Estimated by a model fitted to DFT

zinc-blende AlAs, interstitial Sb atoms, q = +1 | ML-r2SCAN | migration barrier 1.05 eV
SiC in F-43m, Ni interstitial carrying total charge +2, 3C | ML-r2SCAN | migration barrier 2.79 eV
Hf0.5Zr0.5O2 in hafnia's polar orthorhombic form, with Hf and Zr in alternate (001) planes, Zn_Hf-Cr_i complex | ML-predicted HSE06 (remark: shallow levels aren't counted) | energy of the 0/-1 transition below the conduction band bottom 2.14 eV
monoclinic HfO2 in P21/c, Li_Hf-Zr_Hf pair | estimated HSE06 | binding energy of the neutral pair 0.06 eV
monoclinic ZrO2, Si on Zr's site next to W on Zr's site | ML-HSE06 | binding energy of the -2 complex 0.1 eV
rutile SnO2, substitutional Sc on the Sn sublattice paired with an extra, interstitial N atom | ML-HSE06 (remark: shallow levels aren't counted) | ε(0/-1) − E_V 2.55 eV
C in Fd-3m, interstitial Ag atoms in charge state +1, diamond-cubic | estimated HSE06 | diffusion barrier 2.52 eV
corundum (Al2O3), nitrogen at an oxygen site next to an extra, interstitial carbon atom | surrogate HSE06 | binding energy (attraction positive) for N_O(0) + C_i(+3) → N_O–C_i(+3) 4.16 eV
wurtzite GaN, nearest-neighbor pair of La at a Ga site and a Cd atom occupying a Ga site | ML-estimated HSE06 | binding energy of the pair in charge state +1 0.25 eV
fluorite CaF2, complex of an aluminum atom occupying a calcium site and interstitial lithium | surrogate HSE06 | binding energy (positive if they attract) (Fermi level at the conduction band's bottom) 0.62 eV
zinc-blende ZnSe, complex of Sn in place of one Zn atom and W in place of one Zn atom | surrogate HSE06 | energy gain upon Sn_Zn(0) + W_Zn(0) → Sn_Zn–W_Zn(0) 0.34 eV
alpha-quartz SiO2, nearest-neighbor pair of substitutional aluminum on the silicon sublattice and silver on the silicon site | ML-predicted HSE06 (remark: shallow levels aren't counted) | transition level above valence band (-2/-3) 4.31 eV
MgO in Fm-3m, C on O's site next to S on O's site | ML-predicted HSE06 | binding energy (positive if they attract) (between neutral defects) 0.89 eV
anatase (TiO2), substitutional manganese on the titanium sublattice next to yttrium on the titanium site | ML-predicted HSE06 | binding energy (positive if they attract) (between neutral defects) 0.47 eV
bulk hexagonal BN, Se_N substitution beside Be at a B site | ML-predicted HSE06 (remark: shallow levels aren't counted) | thermodynamic charge transition level (+1/0) from the valence band 0.33 eV
diamond cubic Si, one K atom in an interstitial position paired with Sn on the Si sublattice at nearest-neighbour distance | surrogate HSE06 | binding energy in the neutral charge state 0.1 eV
antiferrodistortive SrTiO3, complex of As occupying one O site and one Si atom in place of a host Sr atom at nearest-neighbour separation | ML-HSE06 (remark: shallow levels aren't counted) | thermodynamic charge transition level (+3/+1) from the valence band 1.99 eV
bixbyite In2O3, Sb on the In sublattice as a nearest neighbour of a single C atom replacing O | ML-estimated HSE06 (remark: shallow levels aren't counted) | ε(+4/+2) − E_V 1.93 eV
rhombohedral LaAlO3, complex of Nb in place of one La atom and Sr replacing an Al atom | ML-predicted HSE06 | fixed-charge binding energy (q = +2) 0.73 eV
wurtzite BeO in P63mc, Sb_Be substitutional defect in the first coordination shell of a single K interstitial | ML-estimated HSE06 (remark: shallow levels aren't counted) | thermodynamic -2/-4 level above the valence band 9.54 eV
rutile GeO2 in P42/mnm, fluorine on the oxygen site paired with a K_i interstitial | ML-predicted HSE06 (remark: shallow levels aren't counted) | (+2/0) level measured from the valence band maximum 3.64 eV
wurtzite AlN, beryllium on the aluminum site paired with selenium substituting for nitrogen | ML-HSE06 | defect-pair binding energy for Be_Al(-1) + Se_N(+1) → Be_Al–Se_N(0) 1.51 eV
β-Si3N4, nearest-neighbour pair of a single Y atom replacing Si and the Li-on-Si substitution | estimated HSE06 (remark: shallow levels aren't counted) | CBM-referenced depth of ε(-3/-4) 2.25 eV
orthorhombic Si2N2O, As on O's site next to Sc on Si's site | ML-HSE06 (remark: shallow levels aren't counted) | ε(+1/0) above the valence band maximum 1.78 eV
zinc-blende GaAs, Ta at a Ga site beside C in place of one As atom | ML-estimated HSE06 (remark: shallow levels aren't counted) | transition level above valence band (+1/0) 0.89 eV
A-type La2O3, substitutional S on the O site directly beside a single B atom replacing La | estimated HSE06 | binding energy associated with B_La(-3) + S_O(0) → B_La–S_O(-3) 1.45 eV
β-Ga2O3, Co atom at an interstitial site beside S on the O site | ML-estimated HSE06 | energy lowering upon pairing, S_O(0) + Co_i(+2) → S_O–Co_i(+2) -0.04 eV
zircon-type ZrSiO4, Na_Si substitution paired with a F atom at an interstitial site | surrogate HSE06 (remark: shallow levels aren't counted) | thermodynamic charge transition level (0/-1) from the valence band 1.71 eV
cubic Sc2O3, nearest-neighbor pair of germanium at a scandium site and carbon replacing an oxygen atom | ML-estimated HSE06 | neutral complex dissociation energy 3.41 eV
SiGe, ordered as zinc blende (the real alloy is random), As_Si-O_Si complex | ML-predicted HSE06 | binding energy (Fermi level at the conduction band's bottom) 0.91 eV
zinc-blende ZnS in F-43m, F_S-F_i complex | ML-predicted HSE06 | binding energy (positive if they attract) (between neutral defects) 3.95 eV
2H-MoS2 in P63/mmc, As on Mo's site next to interstitial Ni | surrogate HSE06 (remark: shallow levels aren't counted) | ε(0/-1) measured down from the conduction band edge 0.26 eV